Machine-learning estimates, not calculations

crystal, functional, interfacial work of separation [J/m2]
orthorhombic BaZnOS (001)/cubic Si (111), ML-estimated r²SCAN+rVV10, 1.27